Read every value below as a machine-learned estimate of what the stated method would give, not as a calculation or measurement. Some random noise has been added.

In ML-hybrid DFT (HSE06), the binding energy (neutral defects, energy released on pairing) associated with Ag substituting for Si paired with an interstitial F atom in zinc-blende Si₀.₅Ge₀.₅ (F4̄3m, an ordered alloy) is 1.02 eV.
What does ML-DFT (r2SCAN) give for the best-site segregation energy (interface minus semiconductor interior) of a single Cu interstitial located at the Si(100)/Er5Si3 boundary (remark: an idealized interface)? -2.2 eV.
The short answer is that the ML-DFT (r2SCAN) work of separation after relaxation for the Nb(110)/Si-ended La2SiO5(010) junction incorporating N at an areal density of 12.9 nm^-2 (remark: not checked against measurements) is about 1.24 J/m².
ML-hybrid DFT (HSE06) puts the trap binding energy (last interstitial only, all species neutral, positive if trapped) for a single Al interstitial held at the Bi2V cluster in α-Ge at about 3.5 eV.
At the ML-hybrid DFT (HSE06) level, the binding energy (positive if they attract) (between neutral defects) for a Hf–Pt defect pair (Hf_Ge–Ptᵢ) in α-germanium is 2.1 eV.
Within ML-hybrid DFT (HSE06), the binding energy (positive if they attract) (between neutral defects) for a pair made of substitutional Cr and substitutional Cr in diamond cubic Si comes to 2.0 eV.
ML-hybrid DFT (HSE06) predicts the binding energy (energy released on pairing) for neutral pair from neutral constituents for Te on O's site next to interstitial Ru in monoclinic ZrO2 (P21/c) to be 0.08 eV.
The interstitial trapping energy for an extra Nb atom between lattice sites held at a vacancy with two As on neighbouring lattice sites in Ge (remark: all defects neutral), according to ML-hybrid DFT (HSE06), is 2.3 eV.
Within ML-hybrid DFT (HSE06), the binding energy (positive if they attract) (between neutral defects) for F in an interstitial position next to a Ge atom occupying a Ga lattice site in zincblende GaSb comes to 1.09 eV.
The short answer is that the ML-hybrid DFT (HSE06) binding energy (positive if they attract) (between neutral defects) for a vacancy of Ca next to interstitial Zn in CaF2 (Fm-3m) is 9.8 eV.
[ML-hybrid DFT (HSE06)] The binding energy (energy released when two neutral defects form a neutral pair) for an adsorbed S atom next to Sb on the S sublattice in 1L WS2 is 0.6 eV.
For a system consisting of W(110)/Nb2O5(111) with a sheet density of 7.9e14 N atoms per cm² between film and substrate (remark: this method failed a lab check: a work of adhesion's change between two substrates), the ML-r²SCAN+rVV10 interfacial work of separation (both surfaces relaxed, impurity retained by the one that binds it more strongly) is 1.4 J/m².
For the binding energy (positive if they attract) (between neutral defects) of the scandium–sulfur complex (Sc_Si–Sᵢ) in zinc-blende silicon carbide, ML-hybrid DFT (HSE06) yields about 1.5 eV.
